# Estimates from a network trained on simulations for materials that may not exist

tetragonal Cs2AuO2Br4 (I4/mmm) by ML-r²SCAN+rVV10 => hole mass (in the ab plane) 1.2 m_e